Estimates for ideal, clean interfaces

P42/nmc HfO2(001) on Pmc21 AlGaN2(010) [wurtzite (10-10)] by ML-r²SCAN+rVV10 => W_sep 1.72 J/m²
Li (111) on a TaB (001) substrate by ML-r²SCAN+rVV10 => W_sep 2.62 J/m²
ZrTe3 (001) on a TmTl (100) substrate by ML-r²SCAN+rVV10 => W_sep 2.17 J/m²
Fm-3m CdF2(110) on Fm-3m NaCl(110) by ML-r²SCAN+rVV10 => W_sep 1.03 J/m²
Sb2TeSe2 (0001) on a RuGa2 (001) substrate by ML-r²SCAN+rVV10 => W_sep 0.97 J/m²
Pt5Se4 (001) on a Hf5Al3N (10-10) substrate by ML-r²SCAN+rVV10 => W_sep 2.68 J/m²
cubic CuI (110) on an AgGaSe2 (101) substrate by ML-r²SCAN+rVV10 => W_sep 0.22 J/m²
NaF (100) on a Cs2HgO2 (001) substrate by ML-r²SCAN+rVV10 => W_sep 0.28 J/m²
PtIn2 (111) on an YCu5 (0001) substrate by ML-r²SCAN+rVV10 => W_sep 2.14 J/m²
P4/mmm TiAl(001) on P63/mmc BaAgP(10-10) by ML-r²SCAN+rVV10 (remark: this method failed a lab check: work of separation) => W_sep 2.19 J/m²
V3Si (100) on a CaO (100) substrate by ML-r²SCAN+rVV10 (remark: this method failed a lab check: work of separation) => W_sep 1.65 J/m²
Fm-3m YB12(111) on R-3c LaAlO3(0001) by ML-r²SCAN+rVV10 (remark: this method failed a lab check: work of separation) => W_sep 1.28 J/m²
NbC (100) on an AgInSe2 (101) substrate by ML-r²SCAN+rVV10 (remark: this method failed a lab check: work of separation) => W_sep 0.98 J/m²
Cu2ZnGeS4 (001) on a La2Si2O7 (011) substrate by ML-r²SCAN+rVV10 => W_sep 0.89 J/m²
Li (110) on WO2 (111) (tugarinovite type) by ML-r²SCAN+rVV10 (remark: this method has passed no lab check, and failed one on pairs that react) => W_sep 1.9 J/m²
InF3 (0001) on a SnSe2 (0001) substrate by ML-r²SCAN+rVV10 => W_sep 0.21 J/m²
CuAu (101) on Mo5Si3 (101) (W5Si3 type) by ML-r²SCAN+rVV10 (remark: this method has passed no lab check, and failed one on pairs that react) => W_sep 3.07 J/m²
NdGaO3 (100) on a hexagonal GaN (11-20) substrate by ML-r²SCAN+rVV10 => W_sep 1.99 J/m²
P-62m Pd2Si(0001) on P-6m2 ZrTe(11-20) by ML-r²SCAN+rVV10 => W_sep 2.15 J/m²
Er (10-10) on a V3Sn (100) substrate by ML-r²SCAN+rVV10 => W_sep 3.02 J/m²
LiTl (110) on a CaCl2 (100) substrate by ML-r²SCAN+rVV10 (remark: this method failed a lab check: work of separation) => W_sep 0.34 J/m²
YGa2 (10-11) on an AgAlSe2 (110) substrate by ML-r²SCAN+rVV10 (remark: this method failed a lab check: work of separation) => W_sep 1.22 J/m²
Im-3m W(100) on Pm-3m LaPd3(110) by ML-r²SCAN+rVV10 => W_sep 4.25 J/m²
Nb2AlC (10-10) on a RbCl (100) substrate by ML-r²SCAN+rVV10 (remark: this method failed a lab check: work of separation) => W_sep 0.37 J/m²